Machine-learning estimates, not calculations

| compound | theory | remark | ideal work of separation [J/m2] |
|---|---|---|---|
| Rh(111) coating on Ta2O5(100) | ML-predicted r2SCAN+rVV10 | this method failed a lab check: a work of adhesion's change between two substrates | 1.3 |
| hexagonal NbN(10-11) deposited on cubic YB6(111) | ML-predicted r2SCAN+rVV10 | - | 2.8 |
| Fm-3m CaF2(110) on R-3m Bi2Te3(0001) | ML-predicted r2SCAN+rVV10 | - | 0.3 |
| trigonal CaMg2As2(0001) deposited on hexagonal ZnS(0001)A [4H polytype] | ML-predicted r2SCAN+rVV10 | - | 0.5 |